Neural-network predictions for possibly hypothetical materials (not calculations):

When Al3BiCo2F18 (space group P-1, No. 2) is calculated with ML-HSE06 hybrid DFT, the estimated band gap is 3.47 eV. We ran ML-r2SCAN meta-GGA on Cr2O9W2 (space group C2/c, No. 15) (temperature: 300) and found that its mean lattice thermal conductivity with one isotope of each element at 300 K by the Boltzmann equation in r2SCAN is 12.3 W/(m K). We ran ML-r2SCAN+rVV10 on TlHgPF6 (space group Cm) and found that its hole mass is 0.77 m_e. When amorphous Ca55Si33Al7La5 oxide is calculated with ML-r2SCAN+rVV10 (remark: a learned potential made the glass), the density is 3.11 g/cm³. When amorphous Si75La25 oxide is calculated with ML-r2SCAN+rVV10 (remark: a learned potential made the glass), the Young's modulus is 67 GPa. When amorphous lanthanum gallium silicon oxide (La0.47Ga0.28Si0.25O1.625) is calculated with an ML model of a learned potential, the density is 4.92 g/cm³. We ran ML-r2SCAN+rVV10 on amorphous silicon zirconium boron oxide (Si0.51Zr0.31B0.18O1.91) (remark: a learned potential made the glass) and found that its density is 3.11 g/cm³. We ran ML-r2SCAN with HSE06 band edges on H in an interstitial position in aluminium orthophosphate (space group P3_121, No. 152) (under the most favorable growth conditions for the defect) (remark: further charges may be stable) and found that its formation energy with Fermi level in mid gap is 1.95 eV. When a vacant Se site in PdRb2SSe (space group Immm, No. 71) is calculated with ML-DD-RSH-CAM (remark: further charges may be stable), the transition level above valence band (0/-1) is 2.31 eV. We ran ML-r2SCAN with HSE06's shift on amorphous yttrium silicon boron oxide (Y0.44Si0.41B0.15O1.705) (remark: a learned potential made the glass; this method failed a lab check) and found that its estimated Tauc gap is 6.34 eV. When Ba4Cu3Mn2O13 (space group Ccc2, No. 37) (300 K) is calculated with ML-r2SCAN+U, the isotopically pure lattice thermal conductivity is 2.02 W/(m K). When IrV11 (space group Immm, No. 71) is calculated with ML-r2SCAN meta-GGA, the formation energy is -0.21 eV/atom.